formula & space group & theory & effective mass of electrons [m_e] \\
\hline
Al3GaN4 & P-43m, no. 215 & ML-r²SCAN & 0.32 \\
C14H14N4O3 & P-1, no. 2 & ML-r2SCAN+rVV10 & 7.8 \\
MnTl2Cl5 & Cm, no. 8 & ML-r2SCAN+U+rVV10 & 2.73 \\
BiRbIF3 & C2/m, no. 12 & ML-r²SCAN & 0.83 \\
FrHTe & Amm2, no. 38 & ML-r2SCAN+rVV10 & 0.31 \\
La2NaSbO6 & P2_1/c, no. 14 & ML-r²SCAN & 0.97 \\
CoYSr2O5 & P1, no. 1 & ML-r2SCAN+U & 18.0 \\
Sn2MgO5 & P-1, no. 2 & ML-r²SCAN & 0.30 \\
PaY2Cs2Se6 & C2, no. 5 & ML-r2SCAN+rVV10 & 2.74 \\
GdSO4Br & P-1, no. 2 & ML-r²SCAN & 20.7 \\
GaLiSi2O6 & C2/c, no. 15 & ML-r²SCAN & 0.48 \\
TiZnSr2Se5 & Cmc2_1, no. 36 & ML-r2SCAN+rVV10 & 1.04 \\
K3Li6Ta2NbO12 & P21 & ML-r²SCAN & 4.5 \\
Ge5B6C4O20 & Pc, no. 7 & ML-r²SCAN & 6.0 \\
Ga5P3Se4S2 & Pmm2, no. 25 & ML-HSE06 + spin-orbit coupling & 0.34 \\
HgSHBr & P6_3mc, no. 186 & ML-r2SCAN+rVV10 & 0.271 \\
Li2SnOF5 & Cm & ML-r2SCAN+U & 3.7 \\
Rb4Al2Te5P2S6 & Cmm2 & ML-r2SCAN+rVV10 & 1.12 \\
Ti4Y2LiAgO12 & P1, no. 1 & ML-r²SCAN & 2.35 \\
OsHgBr6 & C2/c, no. 15 & ML-r2SCAN+rVV10 & 6.4 \\
Sr2AsO4Cl & Pbcm, no. 57 & ML-r²SCAN & 0.47 \\
WP2O8 & P2_12_12, no. 18 & ML-r2SCAN+rVV10 & 3.3 \\
Ge4TiO6 & F-43m, no. 216 & ML-r2SCAN, without spin-orbit coupling, over all directions & 2.71 \\
NiBF5 & P-1, no. 2 & ML-r2SCAN+U & 34 \\